Estimated by a model fitted to DFT

compound  functional  remark  work of separation [J/m²]
Mo(110)/BaBiO3(010)  surrogate r²SCAN+rVV10  this method failed a lab check: work of separation  3.43
Ta4AlC3(0001)/LaAsTe(100)  surrogate r²SCAN+rVV10  this method failed a lab check: work of separation  2.26